Machine-learning estimates, not calculations

c-silicon, defect pair of a substitutional C impurity and a Be interstitial / ML-HSE06 (remark: shallow levels aren't counted) / transition level above valence band (+1/0) 0.31 eV
tetragonal strontium titanate, defect pair of a Hf atom occupying a Sr lattice site and a Ni atom occupying a Ti lattice site / ML-HSE06 (remark: shallow levels aren't counted) / transition level above valence band (+1/0) 1 eV
wurtzite AlN (P63mc), C on Al's site next to P on N's site / ML-estimated HSE06 (remark: shallow levels aren't counted) / transition level above valence band (0/-1) 4.06 eV
C (Fd-3m), Mg on C's site next to Pt on C's site / ML-predicted HSE06 (remark: shallow levels aren't counted) / transition level above valence band (+1/0) 1.12 eV